Predictions of a model fitted to DFT (not calculations).

## ReRh3 (Pmmn)
ML-DFT (r2SCAN) results
bulk modulus B0: 317 GPa

## silver rhodium hafnium oxide (Ag3RhHfO5) (Cc, #9)
ML-DFT (r2SCAN) results
bulk modulus B0: 131 GPa

## silver cadmium sulfide (Ag2Cd7S8) (P-4m2, #115)
ML-r²SCAN+rVV10 results
bulk modulus B0: 64 GPa

## yttrium cobalt hydride (YCoH3) (Pm, #6)
ML-r²SCAN+rVV10 results
bulk modulus B0: 105 GPa

## barium indate (Pbam, #55)
ML-r²SCAN+U results
bulk modulus B0: 101 GPa

## ReAs5O12(SO4)4 (R3, #146)
ML-r²SCAN+rVV10 results
bulk modulus B0: 36.5 GPa

## scandium hafnium boride (ScHf2B6) (P6/mmm, #191)
ML-DFT (r2SCAN) results
bulk modulus B0: 237 GPa

## Au4SiSb (P-1, #2)
ML-DFT (r2SCAN) results
bulk modulus B0: 90 GPa

## TiSi3In2 (P6/mmm, #191)
ML-DFT (r2SCAN) results
bulk modulus B0: 82 GPa

## Cu2IBr (P3m1, #156)
ML-r²SCAN+rVV10 results
bulk modulus B0: 39.8 GPa

## Zr-Ta-Cr-Pt compound Zr2Ta7Cr15Pt8 (P4/mmm, #123)
ML-DFT (r2SCAN) results
bulk modulus B0: 185 GPa

## Ti-Cu-Au compound TiCu4Au (F-43m, #216)
ML-DFT (r2SCAN) results
bulk modulus B0: 170 GPa

## Rh-Zn-Sn-Ga compound Rh4Zn2SnGa (P4/mmm, #123)
ML-DFT (r2SCAN) results
bulk modulus B0: 200 GPa

## BaCaNBr (P2/m, #10)
ML-r²SCAN+rVV10 results
bulk modulus B0: 46.8 GPa

## zinc aluminum tin sulfide (ZnAl2SnS6) (Ibca, #73)
ML-DFT (r2SCAN) results
bulk modulus B0: 69 GPa

## nickel gold telluride (NiAuTe4) (P2/m, #10)
ML-DFT (r2SCAN) results
bulk modulus B0: 39.8 GPa

## AuSb2O2(PO4)(P2O7) (C2/c, #15)
ML-r²SCAN+U results
bulk modulus B0: 57 GPa

## Hg-Bi-Rh compound HgBiRh (Cm, #8)
ML-DFT (PBEsol) results
bulk modulus B0: 74 GPa

## sodium lithium silver telluride (NaLiAg2Te2) (P1, #1)
ML-DFT (r2SCAN) results
bulk modulus B0: 35.3 GPa

## beryllium titanium nitride (BeTiN2) (Cm, #8)
ML-r²SCAN+rVV10 results
bulk modulus B0: 205 GPa

## lanthanum zirconium boride (LaZrB4) (P6/mmm, #191)
ML-DFT (r2SCAN) results
bulk modulus B0: 185 GPa

## Sc-Mn-Al compound Sc2MnAl3 (Cmcm, #63)
ML-DFT (r2SCAN) results
bulk modulus B0: 88 GPa

## Hf-Co-Ga compound Hf3CoGa3 (Pmmm, #47)
ML-DFT (r2SCAN) results
bulk modulus B0: 134 GPa

## S3Mo2O9 (P21/m, #11)
ML-DFT (PBEsol) results
bulk modulus B0: 40.0 GPa